Estimated by a model fitted to DFT

At the surrogate HSE06 level, a single O vacancy in the first coordination shell of the Te-on-O substitution in monoclinic HfO2 (P21/c) shows a binding energy with pair and constituents neutral of 1.02 eV.